These calculated values have been blurred a little, so none is exact

[approximate HSE06] β-Si3N4, one B atom in place of a host Si atom and substitutional Ti on the Si site side by side: binding energy of the -1 complex = 0.37 eV
[approximate HSE06] quartz (SiO2) (P3221), complex of C at a site normally held by O and one Na atom in an interstitial position at nearest-neighbour separation (remark: C_O–Na_i(+1) is lower with its parts further apart): defect-pair binding energy for C_O(0) + Na_i(+1) → C_O–Na_i(+1) = -0.23 eV
[approximate r2SCAN] La2O3, 0 state of Pd on interstitial sites, hexagonal: migration barrier (within the (0 0 1) plane) = 0.08 eV
[approximate HSE06] α-Al2O3 (R-3c), C occupying one O site and Ca occupying one Al site side by side (remark: C_O–Ca_Al(-3) has rearranged away from the named sites): reaction energy gain for C_O(-2) + Ca_Al(-1) → C_O–Ca_Al(-3) = 0.02 eV
[approximate r2SCAN] ZrO2, Y_Zr-V_Zr pair with charge -5, monoclinic (remark: The guest and the vacancy have formal charges of one sign, so they may repel, and be kept together only by the definition): migration energy (along [0 0 1]) = 2.38 eV
[approximate HSE06] 4H-SiC (P63mc), F on C's site next to interstitial F: binding energy (attraction positive) for F_C(+3) + F_i(-1) → F_C–F_i(+2) = 5.24 eV
[approximate HSE06] wurtzite AlN, B on Al's site next to Sc on Al's site: binding energy of the pair in charge state 0 = 0.21 eV
[approximate r2SCAN] fcc Ir, vacancy-assisted Re on Ir sites (with V_Ir): migration energy (in all three dimensions) = 3.53 eV
[approximate r2SCAN] WSe2 (P63/mmc), mobile interstitial Sn, q = +2, bulk 2H (remark: r2SCAN's barrier changed by -0.26 eV from the smaller supercell to the larger, so it may not be converged in the cell's size): energy barrier for diffusion (excluding formation) (within the (0 0 1) plane) = 1.2 eV
[approximate HSE06] zinc-blende GaAs (F-43m), complex of B at a Ga site and B in place of one Ga atom: binding energy (positive if they attract) (between neutral defects) = -0.51 eV
[approximate r2SCAN] CdTe (F-43m), interstitial Be diffusion, zinc-blende, charge +2: kinetic barrier to long-range diffusion (in all three dimensions) = 0.93 eV
[approximate HSE06] wurtzite ZnO, nearest-neighbor pair of N substituting for O and Cl at an O site: binding energy for E_F pinned at mid-gap = 0.61 eV
[approximate HSE06] diamond (C), 1NN complex of a single B atom replacing C with Mg on the C sublattice: +1/0 ionization level above the VBM = 1.7 eV
[approximate HSE06] monoclinic HfO2 (P21/c), substitutional Y on the Hf sublattice: 0/-1 ionization level above the VBM = 0.23 eV
[approximate HSE06] cassiterite (SnO2), Al-on-Sn substitution as a nearest neighbour of the In-on-Sn substitution: binding energy (attraction positive) for Al_Sn(-1) + In_Sn(-1) → Al_Sn–In_Sn(-2) = -0.04 eV
[approximate r2SCAN] Y3Al5O12, N on interstitial sites in charge state -1, garnet: energy barrier for diffusion (excluding formation) (along [1 1 -1]) = 0.83 eV